Learned estimates of DFT results:

Compound & Symmetry & System & Functional & Remark & Result \\
\hline
NbPd6Cu & P4/mmm & - & ML-r2SCAN meta-GGA & - & absorptive part of the interband relative permittivity at 1.25 eV 36.2 \\
Be2Zn4GeTe6S2 & P1 & - & ML-r2SCAN+rVV10 & - & hole effective mass along the c axis 0.80 m_0 \\
Cs$_3$DySc$_2$Te$_6$ & No. 12 & - & ML-HSE06 hybrid DFT & 4f levels left out & predicted min. direct gap (incl. SOC) 2.00 eV \\
La$_4$Ru$_2$Rh & No. 43 & - & ML-r2SCAN meta-GGA & - & DOS at E$_F$ 0.581 per eV per atom \\
Sr$_4$MgTi$_2$N$_6$ & No. 70 & - & ML-r2SCAN meta-GGA & - & elastic constant C$_{44}$ 37.2 GPa \\
Mg$_2$FeInO$_5$ & No. 46 & temperature: 300 K & ML-r2SCAN+U & - & phonon thermal diffusivity D$_{ph}$ 5.3 mm²/s \\
ZrO2 & P42/mnm & Zr vacancy, in the growth that favours it most & ML-r2SCAN with HSE06 band edges & further charges may be stable & formation energy in the +2 charge state with the Fermi level at the valence band maximum 6.05 eV \\
Th$_7$Co$_7$Te$_3$Pd$_7$ & No. 63 & - & ML-r2SCAN meta-GGA & - & predicted band gap including spin-orbit coupling 0.00 eV \\